However they are worded, all statements below give machine-learned estimates of the named method's results, not calculations or measurements. Some random noise has been added.

At the surrogate HSE level, the binding energy (> 0 is attractive) for neutral pair from neutral constituents for a F atom occupying a Ge lattice site paired with a Ge-site vacancy in zinc blende SiGe (an ordered alloy) is about 2.5 eV.
For reference, the surrogate HSE interstitial trapping energy (energy before capture minus energy after, neutral charge states throughout) for the complex formed when interstitial Cl joins a complex of one vacancy and three Te on adjoining lattice sites in diamond cubic Si (Fd-3m, #227) is 2.8 eV.
As for Re on Si's site next to S on Si's site in diamond cubic Si (Fd-3m), the complex binding energy (neutral pair from neutral constituents, positive means attraction) with surrogate HSE comes out at 2.01 eV.
In the surrogate HSE description of a Co–Sn defect pair (Co(i)–Sn(Ge)) in zinc-blende Si0.5Ge0.5 (alloy in an ordered configuration), the binding energy Eb for neutral defects (energy cost of separating the pair) is 0.4 eV.
Property: trap binding energy (last interstitial only, all species neutral, positive if trapped); system: interstitial H attached to a dopant-vacancy complex of composition Sb2V in α-germanium; surrogate HSE value: 2.1 eV.
Property: incremental binding energy (separate cluster and interstitial minus the combined complex, all neutral); system: the SV complex in diamond-cubic germanium with an extra Ni atom between lattice sites attached; surrogate HSE value: 2.7 eV.
For a pair made of vanadium in an interstitial position and a substitutional selenium atom in Si, the complex binding energy (positive if bound) for neutral pair from neutral constituents at the surrogate HSE level of theory is 0.6 eV.
If you need the pair binding energy (energy released on pairing) for neutral defects for a pair made of substitutional Na and Mn in an interstitial position (Na_Ge–Mn_i) in α-Ge, surrogate HSE gives 2.7 eV.
Surrogate HSE | the (Ti_Si–Coᵢ) defect complex in diamond cubic silicon | pair binding energy (> 0 is attractive) for neutral pair from neutral constituents | about 1.00 eV
If you need the pair binding energy (isolated defects minus complex) for neutral defects for vanadium on Ge's site next to interstitial W in zinc-blende SiGe (F-43m, an ordered alloy), surrogate HSE gives 2.05 eV.
Turning to the Bi3V complex in diamond cubic Si with an interstitial Ti atom attached, the surrogate HSE interstitial binding energy (relative to the existing neutral cluster and a distant neutral interstitial, positive if bound) amounts to 1.45 eV.
The short answer is that the surrogate HSE Eb (neutral pair from neutral constituents, positive means attraction) for As on Si's site next to interstitial Ti in diamond cubic Si (Fd-3m) is 0.3 eV.
Surrogate HSE | the complex formed when an extra Mn atom between lattice sites joins the dopant-decorated vacancy Al2V in Ge | trap binding energy (last interstitial only, all species neutral, positive if trapped) | 2.99 eV
Property: binding energy (neutral defects, positive if bound); system: the B_Si-P_Ge associate in zinc-blende GeSi (No. 216, an ordered alloy); surrogate HSE value: 1.3 eV.
When a vacant site bordered by two In and two Mg in substitutional positions in α-Ge is treated with surrogate HSE, the total binding energy (fully separated minus clustered, neutral charge states throughout) is 4.5 eV.
For the Ru_i–Na_i pair in zinc-blende Si0.5Ge0.5 (ordered mixed crystal), the binding energy (positive if they attract) (between neutral defects) expected from surrogate HSE is 0.9 eV.
Surrogate HSE puts the total binding energy (energy released on assembling the neutral cluster from isolated neutral defects) for a monovacancy with two Mg and one C substituted in its first shell in Si at 4.2 eV.
